## hexagonal Nd3CuSiS7 (space group P63, #173)
ML-DFT (r2SCAN) results
electron effective mass: 0.8 mₑ

## monoclinic ordered KBr0.5Cl2.5 (space group P21/m, #11)
ML-DFT (r2SCAN) results
bulk modulus K: 11 GPa

## CsNb26C20 (space group Fm-3m)
ML-DFT (r2SCAN) results
modulus of rigidity: 118 GPa

## tetragonal Sn (space group I41/amd, #141), dilute Sr dopant
ML-DFT (r2SCAN) results
solution energy E_sol (elemental solute reference): -1.2 eV

## orthorhombic Mg2CdZn2Se5 (space group Cmc21, #36), temperature: 300
ML-r²SCAN+rVV10 results
average LTC at 300 K excluding isotope scattering, from r2SCAN Boltzmann transport calculations: 6 W/(m K)

## orthorhombic Cr2Cu2As3N (space group Pmn21, #31)
ML-hybrid DFT (HSE06) results
predicted band gap Eg: 0.0 eV

## orthorhombic Zr5Sn2W3F20 (space group Cmc21, #36), temperature: 300
ML-r²SCAN+rVV10 results
average LTC at 300 K excluding isotope scattering, from r2SCAN Boltzmann transport calculations: 1.5 W/(m K)

## (103)-oriented tetragonal BeV2O6 surface (space group P43212, #96)
ML-r²SCAN+U results
IP: 8.3 eV